| Compound | Method | Remark | Schottky barrier to the valence band [eV] |
|---|---|---|---|
| Fm-3m Ca(110) on Fm-3m K2Te(111) | ML-r²SCAN+rVV10 with HSE06 band edges | this method failed a lab check | 2.72 |
| NaCl-type ThGe (100) contact on tetragonal barium molybdate (001) | ML-r²SCAN+rVV10 with HSE06 band edges | this method failed a lab check | 4.83 |
| Pm-3m NdHg(110) on P-4m2 CdZnTe2(001) [zincblende (100)] | ML-r²SCAN+rVV10 with HSE06 band edges | this method failed a lab check; 4f levels left out | 1.08 |
| cubic PtAl (110) contact on tetragonal AlInP2 (100) [zincblende (110)] | ML-r²SCAN+rVV10 with HSE06 band edges | this method failed a lab check | 1.06 |
| P-3m1 ZrTe2(0001) on Pm-3m BaSnO3(100) | ML-r²SCAN+rVV10 with HSE06 band edges | this method failed a lab check | 1.40 |
| η′-Cu6Sn5 (001) contact on trigonal magnesium chloride (0001) | ML-r²SCAN+rVV10 with HSE06 band edges | this method failed a lab check | 4.89 |
| Fm-3m Co2FeAl(100) on Fm-3m Au(111) | ML-r²SCAN+rVV10 with HSE06 band edges | this method failed a lab check | 0.91 |
| Pm-3m LaPb3(111) on P213 RuSi(100) | ML-r²SCAN+rVV10 with HSE06 band edges | this method failed a lab check | 0.29 |
| trigonal Ni2In3 (01-11) contact on orthorhombic lanthanum yttrium oxide (100), fit 2 | ML-r²SCAN+rVV10 with HSE06 band edges | this method failed a lab check | 3.49 |
| orthorhombic copper monotelluride (001) contact on zinc-blende zinc telluride (100) | ML-r²SCAN+rVV10 with HSE06 band edges | this method failed a lab check | -0.01 |
| hexagonal hafnium (10-11) contact on tetragonal copper aluminum diselenide (110) | ML-r²SCAN+rVV10 with HSE06 band edges | this method failed a lab check | 1.69 |
| C49 zirconium disilicide (010) contact on trigonal lanthanum oxide (0001) | ML-r²SCAN+rVV10 with HSE06 band edges | this method failed a lab check | 3.95 |
| Fm-3m VH2(111) on Fm-3m CaF2(110) | ML-r²SCAN+rVV10 with HSE06 band edges | this method failed a lab check | 5.67 |
| trigonal platinum diselenide (0001) contact on trigonal SrMg2Bi2 (0001) | ML-r²SCAN+rVV10 with HSE06 band edges | this method failed a lab check | -0.40 |
| tantalum nitride (10-10) [P-62m] contact on orthorhombic magnesium orthosilicate (010) | ML-r²SCAN+rVV10 with HSE06 band edges | this method failed a lab check | 4.90 |
| hexagonal palladium silicide (0001) contact on rhombohedral iron borate (0001) | ML-r²SCAN+rVV10 with HSE06 band edges | this method failed a lab check | 2.75 |
| rhombohedral diyttrium carbide (0001) contact on monoclinic bismuth diselenide (10-1) | ML-r²SCAN+rVV10 with HSE06 band edges | this method failed a lab check | 0.70 |
| Pm-3m YAg(100) on Fd-3m Ge(100) | ML-r²SCAN+rVV10 with HSE06 band edges | this method failed a lab check | 0.20 |
| cubic HfRu (110) contact on rhombohedral Ba2NF (0001) | ML-r²SCAN+rVV10 with HSE06 band edges | this method failed a lab check | 0.74 |
| P63/mmc Zr(0001) on P21 HfZrO4(001) [ferroelectric hafnia (100)], fit 2 | ML-r²SCAN+rVV10 with HSE06 band edges | this method failed a lab check | 4.62 |
| rhombohedral PdCoO2 (01-12) contact on 4H silicon carbide (11-20) | ML-r²SCAN+rVV10 with HSE06 band edges | this method failed a lab check | 1.50 |
| Fm-3m Cu(111) on P63mc BeO(11-20) | ML-r²SCAN+rVV10 with HSE06 band edges | this method failed a lab check | 4.63 |
| monoclinic tantalum diarsenide (20-1) contact on tetragonal InGaSb2 (100) [zincblende (110)] | ML-r²SCAN+rVV10 with HSE06 band edges | this method failed a lab check | 0.14 |
| hexagonal Ti2InN (0001) contact on hexagonal lithium arsenide (0001) | ML-r²SCAN+rVV10 with HSE06 band edges | this method failed a lab check | 1.27 |
| Fm-3m Ag(110) on P61 In2Se3(10-10) | ML-r²SCAN+rVV10 with HSE06 band edges | this method failed a lab check | 1.28 |
| cubic Pd3Sn (100) contact on cubic zirconia (111) | ML-r²SCAN+rVV10 with HSE06 band edges | this method failed a lab check | 3.33 |
| γ′-Cu3Al (021) contact on orthorhombic silver copper sulfide (001) | ML-r²SCAN+rVV10 with HSE06 band edges | this method failed a lab check | 0.33 |
| cubic thorium mononitride (100) contact on tetragonal tribarium silicate (110) | ML-r²SCAN+rVV10 with HSE06 band edges | this method failed a lab check | 3.85 |
| tetragonal molybdenum dioxide (100) contact on orthorhombic Y3TaO7 (110) | ML-r²SCAN+rVV10 with HSE06 band edges | this method failed a lab check | 2.82 |
| fcc rhodium (111) contact on cubic beryllium selenide (110) | ML-r²SCAN+rVV10 with HSE06 band edges | this method failed a lab check | 1.72 |
| rock-salt protactinium nitride (111) contact on hexagonal aluminum nitride (0001)B, fit 4 | ML-r²SCAN+rVV10 with HSE06 band edges | this method failed a lab check | 3.69 |
| cubic nickel monoaluminide (110) contact on cubic TiPtGe (110) | ML-r²SCAN+rVV10 with HSE06 band edges | this method failed a lab check | 0.60 |